ML estimates for real and hypothetical materials (not simulated directly).

formula; space group; system; method; ΔEf [eV]
orthorhombic Ba4Pd3O10 (barium palladium oxide); Cmce; neutral V(Pd) defect, under palladium-rich conditions; ML-r²SCAN; 4.0
cubic ScHf8Sn12Nb6N27; Fm-3m; neutral V(N) defect, under nitrogen-rich conditions; ML-r²SCAN; 0.0
cubic Ir13Ga12Al16 intermetallic; Pm-3m; neutral V(Ir) defect, under iridium-rich conditions; ML-r²SCAN; 0.1
PoS4O14; P21/c; neutral O vacancy, O-rich; ML-r2SCAN+rVV10; 1.6
hexagonal La3Ba5 intermetallic; P-62m; neutral V(La) defect, under lanthanum-rich conditions; ML-r²SCAN; 0.9
orthorhombic TlCu2PS4; Pmn21; neutral V(Cu) defect, under copper-rich conditions; ML-r²SCAN; 0.4
cubic La2O3 (lanthanum oxide); Ia-3; neutral V(La) defect, under lanthanum-rich conditions; ML-r²SCAN; 12.8
cubic FeN (iron nitride); F-43m; neutral V(N) defect, under nitrogen-rich conditions; ML-r²SCAN; 1.8
orthorhombic Ta4GaN2 (tantalum gallium nitride); Cmcm; neutral V(N) defect, under nitrogen-rich conditions; ML-r²SCAN; 2.2
Zn2Ti3O8; R-3m; neutral O vacancy, O-rich; ML-r²SCAN; 4.9
orthorhombic AlNbMoO7 (aluminum niobium molybdenum oxide); Pnma; neutral V(O) defect, under oxygen-rich conditions; ML-r2SCAN+U; 4.1
Ca3Y2Sb4; Pna21; neutral Y vacancy, Y-rich; ML-r2SCAN+rVV10; 4.1
tetragonal MgNiGe2P4; I-4; neutral V(Mg) defect, under magnesium-rich conditions; ML-r²SCAN; 3.2
SnSb2Te4; I4/m; neutral Te vacancy, Te-rich; ML-r2SCAN+rVV10; 1.4
rhombohedral Ba4Y3Cd34Co8 intermetallic; R-3m; neutral V(Ba) defect, under barium-rich conditions; ML-r²SCAN; 2.4
monoclinic BaGaN (barium gallium nitride); Cm; neutral V(Ba) defect, under barium-rich conditions; ML-r²SCAN; 3.1
hexagonal NiW7 intermetallic; P-6m2; neutral V(Ni) defect, under nickel-rich conditions; ML-r²SCAN; 2.6
trigonal MgTe2 (magnesium telluride); P-3m1; neutral V(Te) defect, under tellurium-rich conditions; ML-r2SCAN+rVV10; 0.5
Zr3Zn3P; Fd-3m; neutral Zr vacancy, Zr-rich; ML-r²SCAN; 2.8
orthorhombic Ta3ZnN (tantalum zinc nitride); Cmcm; neutral V(N) defect, under nitrogen-rich conditions; ML-r²SCAN; 3.4
tetragonal LaCu4GeRh2; P4/nmm; neutral V(Cu) defect, under copper-rich conditions; ML-r²SCAN; 0.7
monoclinic Mo2Te3 (molybdenum telluride); C2/m; neutral V(Mo) defect, under molybdenum-rich conditions; ML-r2SCAN+rVV10; 1.1
orthorhombic Cu3BiS3 (copper bismuth sulfide); P212121; neutral V(S) defect, under sulfur-rich conditions; ML-r²SCAN; 2.0
orthorhombic Ga2IrO6 (gallium iridium oxide); Pnnm; neutral V(O) defect, under oxygen-rich conditions; ML-r²SCAN; 1.9